Estimates, from a fitted model

# ML-estimated band gap [electron volts]; ML-estimated Debye temperature [K]; ML-estimated ion-clamped dielectric constant; ML-estimated total thermal conductivity [W m⁻¹ K⁻¹]; ML-estimated volume per atom [Å³]
Pm-3m Ba3AsN | 1.07 170 9.0 1.08 30.8
CuIn0.93Al0.07Se2 | 1.08 220 8.0 3.47 24.1
P-3m1 Cu2CaN2 | 1.26 420 8.4 9.8 12.25
I-42m SnAg2SrTe4 | 0.76 140 9.8 0.489 31.3
AgMn3Ge2O9 | 1.95 440 4.58 2.89 11.28
Pbcn Hf0.97Ti1.03O4 | 3.56 500 5.0 3.58 11.20
Zn0.95Mg0.05F2 | 8.15 420 2.19 5.9 11.52
AgAl0.52Ga0.48O2 | 2.77 420 5.1 5.8 11.67